Formula; Functional; Remark; Schottky barrier height for electrons [eV]
PtZn on AlGaAs2(001); ML-r2SCAN with HSE06 band edges; this method failed a lab check; 0.9
Ca5Au3 on CdTe(001); ML-r2SCAN with HSE06 band edges; this method failed a lab check; -0.2
VPt3 on InGaAs2(110); ML-r2SCAN with HSE06 band edges; this method failed a lab check; -0.1
La on β-Ga2O3(001); ML-r2SCAN with HSE06 band edges; this method failed a lab check; -0.1
HfW2 on Si(111), with P segregation; ML-r2SCAN with HSE06 band edges; this method failed a lab check; 0.4
BaSi6 on diamond(110); ML-r2SCAN with HSE06 band edges; this method failed a lab check; 4.2
ErAs on Si(111); ML-r2SCAN with HSE06 band edges; "this method failed a lab check; 4f levels left out"; 0.4
MgAg on 6H-SiC(000-1); ML-r2SCAN with HSE06 band edges; this method failed a lab check; 2.0
Ti3Pd5 on CdS(0001); ML-r2SCAN with HSE06 band edges; this method failed a lab check; -0.1
La5Si3 on diamond(110); ML-r2SCAN with HSE06 band edges; this method failed a lab check; 4.1
Hf5Si3 on AlGaN2(0001); ML-r2SCAN with HSE06 band edges; this method failed a lab check; 0.7
ZrIr3 on α-Ga2O3(0001); ML-r2SCAN with HSE06 band edges; this method failed a lab check; 0.6